A fitted model's guesses

formula; theory; remark; interfacial work of separation [J m⁻²]
cubic NaCl(100)/cubic BaSnO3(110) interface, fit 2; ML-r²SCAN+rVV10; this method failed a lab check; 0.53
Pnma SnSe(100) on Fm-3m HfO2(111); ML-r²SCAN+rVV10; this method failed a lab check; 0.39